Estimated by a model fitted to DFT

4H-SiC, (Cl(C) + N(i)) complex
functional: ML-predicted HSE06
remark: shallow levels aren't counted
(2+/+) level's depth below the conduction band minimum: 1.15 eV